# Estimates from a network trained on simulations for possibly hypothetical materials

Mg$_4$Ca$_7$Sb$_4$Te$_5$ in P$\bar{3}$m1, (01$\bar{1}$5)-oriented surface
functional: ML-r2SCAN+rVV10
ionization energy: 4.18 eV

IrHfCaO$_6$ in P$\bar{3}$1c
functional: ML-DFT (r2SCAN)
hole mass: 4.7 m_e

Hf6IrSn2 in P-62m
functional: ML-DFT (r2SCAN)
predicted band gap: 0.00 eV

trigonal ZrS$_2$(0001) on Ruddlesden-Popper Ca$_3$Ti$_2$O$_7$(100)
functional: ML-r2SCAN+rVV10
remark: this method failed a lab check
work of separation: 0.44 J/m²

antimonene monolayer/Ru(11$\bar{2}$0) interface
functional: ML-r2SCAN+rVV10
unrelaxed work of separation: 4.67 J/m²

a-Al$_{51}$C$_{42}$H$_7$ (at.%, density 2.672 g/cm³)
functional: ML-r2SCAN+rVV10
remark: a learned potential made the glass
formation energy: 0.05 eV/atom

Ta5Si3 on AlGaN2(000-1)
functional: ML-DFT (r2SCAN)
interface energy: 2.11 J/m²

Mg$_5$P$_2$Te$_2$ in P$\bar{3}$m1
functional: ML-hybrid DFT (HSE06)
electronic permittivity: 7.59

bismuth tungstate in P2$_1$2$_1$2$_1$
functional: ML-DFT (r2SCAN)
electronic permittivity: 5.60

VPuO$_4$ in P2/c
functional: ML-r2SCAN+U and HSE06
electronic permittivity: 5.92

Rb$_2$Se$_2$ in P$\bar{6}$2m, Se-site S (S$_\text{Se}$), in the growth that favours it most
functional: ML-r2SCAN+rVV10 with HSE06 band edges
remark: further charges may be stable
formation energy with Fermi level in mid gap: 0.05 eV

PtZnY$_2$O$_6$ in P2$_1$/c
functional: ML-hybrid DFT (HSE06)
predicted band gap: 3.60 eV

Ti$_{64}$Al$_{13}$B$_{23}$ metallic glass (at.%)
functional: ML-DFT (r2SCAN)
remark: a learned potential made the glass
formation energy: -0.26 eV/atom

Cu$_{16}$Ca$_3$SrBa$_4$ in P6/mmm
functional: ML-DFT (r2SCAN)
formation energy: -0.02 eV per atom

Ba in Ta at 550 K
functional: ML-DFT (r2SCAN)
free energy of segregation to grain boundaries: -1.70 eV

Ir$_2$CoS$_5$ in P6$_3$/mmc, (10$\bar{1}$0)-oriented surface
functional: ML-RPBE
adsorption energy of N by RPBE: 0.97 eV